Estimates, from a fitted model

Columns: ML-estimated formation enthalpy [eV/atom]; ML-estimated bulk modulus [gigapascals]; ML-estimated Debye temperature [K]
Fe2Se3 (R-3c) | -0.35 38.9 227
BaP2S6 | -0.91 23.7 222
FeN0.819As0.091 (F-43m) | -0.21 185 507
ZrNF | -2.80 167 513
MgH8O4Br2 | -1.25 22.9 299
NbYbTe4 | -0.84 38.8 162
Ca3Si6O12As2 | -2.84 82 505
CuTa2O6 | -2.59 197 435
ZrCu2I4 | -0.73 19.8 146
GaHfI3Cl4 | -1.34 13.0 132
Ca2H8Sn | -0.24 29.8 401
Ca3As2 (P4_2/nmc) | -1.29 43.4 289
ZrTi2S6 | -1.53 42.5 306
Sn2Ge | 0.01 54 241
TaH5 | 0.09 57 357
Al6Lu | -0.25 83 414